compound & space group & method & result \\
\hline
Ag6Hg3As4S12 & R3, #146 & ML-r2SCAN & hole mass 1.43 m_e \\
La3PtGa5O14 & P321 & ML-r2SCAN & hole mass 5.5 m_e \\
In4Se9 & Pca2_1, #29 & ML-r²SCAN+rVV10 & hole mass 2.19 m_e \\
TlNbO2F2 & P-1 & ML-r²SCAN+rVV10 & hole mass 2.16 m_e \\
PtSi2O6 & P-1, #2 & an ML model of a calculation of effective masses (r²SCAN on PBE0's structure, without spin-orbit coupling) & mean hole mass 4.4 mₑ \\
BaLa2Al2TiO9 & P2_1, #4 & ML-r2SCAN & hole mass 2.86 m_e \\
CaAlIO6 & P-31c, #163 & ML-r2SCAN & hole mass 8.3 m_e \\
Pr4Si2O7Se3 & I4_1/amd, #141 & ML-r2SCAN & hole mass 1.43 m_e \\
Na2AgAlAs2 & Ibam, #72 & ML-r²SCAN+rVV10 & hole mass 0.47 m_e \\
FeSb3(AsO4)6 & R3, #146 & ML-r²SCAN+U & hole mass 16.7 m_e \\
Li2MnCl4 & Imma, #74 & ML-r²SCAN+U+rVV10 & hole mass 3.5 m_e \\
Ba9Eu9Hg4Te9S9 & C2, #5 & ML-r²SCAN+rVV10 & hole mass 29.2 m_e \\
BaMg6Ge4Pb3N14 & P-42_1m, #113 & ML-r2SCAN & hole mass 2.82 m_e \\
SrZn3O4 & P3_121, #152 & ML-r2SCAN & hole mass 2.99 m_e \\
Ga8H5ClN2O & P2_1/c, #14 & ML-r²SCAN+rVV10 & hole mass 1.79 m_e \\
C8H15AlN4O8As2 & P-1, #2 & ML-r²SCAN+rVV10 & hole mass 13.5 m_e \\
Ca2HgCdS4 & R-3m, #166 & ML-r²SCAN+rVV10 & hole mass 1.14 m_e \\
BiPO4 & P-4m2 & ML-r2SCAN & hole mass 1.18 m_e \\
NaBiSnS3 & P21/m & ML-r²SCAN+rVV10 & hole mass 0.86 m_e \\
Al3Ga2Au5O15 & R3m, #160 & ML-r²SCAN+rVV10 & hole mass 3.02 m_e \\
Na6MgI8 & Cm, #8 & ML-r2SCAN & hole mass 2.33 m_e \\
Sr5As3H & P63/mcm & ML-r²SCAN+rVV10 & hole mass 0.301 m_e \\
Sr3Mg2CdZn3Sb6 & P31m, #157 & ML-r2SCAN & hole mass 0.317 m_e \\
CsCuTe & P63/mmc & ML-r²SCAN+rVV10 & hole mass 0.39 m_e \\